Properties predicted by machine learning for real and hypothetical materials (not simulated directly):

interface between Ru (0001) and MoSi2 (101) (molybdenum disilicide type)
functional: ML-r2SCAN+rVV10
remark: this method failed a lab check
separation work: 4.70 J/m²

interface between Ru (0001) and NaTaO3 (010) (orthorhombic perovskite type)
functional: ML-r2SCAN+rVV10
remark: this method failed a lab check
separation work: 0.74 J/m²

interface between Mo (110) and V-terminated V3Si (001) (A15 type)
functional: ML-r2SCAN+rVV10
remark: this method failed a lab check
separation work: 4.80 J/m²

interface between Pb (001) and B-terminated HfB2 (0001) (aluminium diboride type)
functional: ML-r2SCAN+rVV10
remark: this method failed a lab check
separation work: 2.04 J/m²

interface between Sr (111) and LaOCl (001) (matlockite type)
functional: ML-r2SCAN+rVV10
remark: this method failed a lab check
separation work: 0.38 J/m²

interface between RuAl (110) and HfSiO4 (100) (zircon type)
functional: ML-r2SCAN+rVV10
remark: this method failed a lab check
separation work: 1.08 J/m²

Cr(110) on MgTiO3(0001) (ilmenite structure)
functional: ML-r2SCAN+rVV10
remark: this method failed a lab check
separation work: 1.31 J/m²

interface between Re (0001) and RhSi (110) (FeSi type)
functional: ML-r2SCAN+rVV10
remark: this method failed a lab check
separation work: 4.01 J/m²